Estimates, from a fitted model

Columns: ML-estimated mean atomic volume [Å^3]; ML-estimated thermal conductivity [W/(cm K)]; ML-estimated Young modulus [gigapascals]; ML-estimated Debye temperature [K]; ML-estimated hardness [GPa]
Yb3Si5: 19.2, 0.11, 130, 340, 5.9
Rb$_2$MoH$_4$O$_6$: 14.6, 0.011, 23, 220, 1.3
Cu$_7$Ge$_8$S$_{12}$Tm$_6$: 18.7, 0.052, 110, 310, 3.4
C18H10F3NO6Se4: 12.2, 0.021, 15, 230, 2.0
ScNiO3 (Pnma): 9.7, 0.051, 200, 590, 11
Dy$_3$Cd$_4$SbO$_{10}$: 14.0, 0.013, 130, 340, 6.2
CaP$_2$Ag$_{10}$O$_{10}$: 14.4, 0.0078, 46, 210, 2.5
Sr$_3$Ti$_2$N$_2$: 23, 0.035, 68, 280, 3.7
LaPS$_4$: 24, 0.016, 49, 270, 2.2
CsBiC$_3$Br$_3$O$_3$: 26, 0.010, 15, 130, 1.4
La2Mn3Ag3.6Cu5.4As7: 17.7, 0.010, 90, 240, 2.5
LiWO$_5$: 12.7, 0.020, 59, 290, 3.1
Y$_3$BO$_6$: 12.8, 0.042, 180, 510, 9
Ti$_5$Cl$_3$ (Pnma, #62): 18.6, 0.037, 90, 350, 3.2
ZrFe$_{1.96}$Mg$_{0.04}$: 14.9, 0.15, 180, 430, 9
Er5Pt2Sn4: 24, 0.08, 120, 250, 4.1